According to ML-r2SCAN, orthorhombic Ti2Zn4GaGe3 (space group #63) has a ratio of bulk to shear moduli (K/G) of 1.75.
At the ML-r2SCAN+rVV10 level, hexagonal SnCl3 (space group #193) shows a ratio of bulk to shear moduli (K/G) of 2.00.
At the ML-r2SCAN level, trigonal Ca3Au4In2Si2 (space group #164) shows a ratio of bulk to shear moduli (K/G) of 2.23.
At the ML-r2SCAN level, rhombohedral SrSb2V2O11 (space group #166) shows a ratio of bulk to shear moduli (K/G) of 2.15.
According to ML-r2SCAN+rVV10, monoclinic Ba4Bi2PS (space group #10) has a ratio of bulk to shear moduli (K/G) of 2.06.
At the ML-r2SCAN level, Mg2Rh5Te3 (space group Pmmm) shows a ratio of bulk to shear moduli (K/G) of 2.74.
According to ML-r2SCAN, AgNO3 phase II has a ratio of bulk to shear moduli (K/G) of 4.14.
At the ML-r2SCAN level, monoclinic Ag2NiAs2O7 (space group #15) shows a ratio of bulk to shear moduli (K/G) of 3.77.
At the ML-r2SCAN level, monoclinic PtAg2 (space group #12) shows a ratio of bulk to shear moduli (K/G) of 3.45.
At the ML-r2SCAN level, hexagonal LaCa4Au (space group #187) shows a ratio of bulk to shear moduli (K/G) of 2.15.
At the ML-r2SCAN level, hexagonal CuIr3B4 (space group #176) shows a ratio of bulk to shear moduli (K/G) of 3.14.
According to ML-r2SCAN, rhombohedral Ba3SrNi8 (space group #160) has a ratio of bulk to shear moduli (K/G) of 2.83.
At the ML-r2SCAN level, triclinic La2Rh4Ga3Ru (space group #1) shows a ratio of bulk to shear moduli (K/G) of 3.77.
According to ML-r2SCAN, tetragonal CsPtC2 (space group #131) has a ratio of bulk to shear moduli (K/G) of 2.63.
At the ML-r2SCAN level, cubic CuPtSb (space group #216) shows a ratio of bulk to shear moduli (K/G) of 6.94.
At the ML-r2SCAN+rVV10 level, Y4P2S (space group R-3m) shows a ratio of bulk to shear moduli (K/G) of 1.64.